Estimates for ideal, clean interfaces

According to estimated r2SCAN+rVV10, Fm-3m Pd(111) on P6/mmm YCu5(0001) has a work of separation per unit area of 4.41 J m-2.
At the estimated r2SCAN+rVV10 level, P63/mmc Ta2AlC(0001) on P21/m Pt6Si5(001) shows a work of separation per unit area of 4.78 J m-2.
At the estimated r2SCAN+rVV10 level, P6/mmm YGa2(0001) on top of P6_3/mmc NiAs(10-10) shows a work of separation per unit area of 3.01 J m-2.
According to estimated r2SCAN+rVV10, P6_3/mcm Ti5Si3(10-11) on top of Fm-3m Co(100) has a work of separation per unit area of 4.39 J m-2.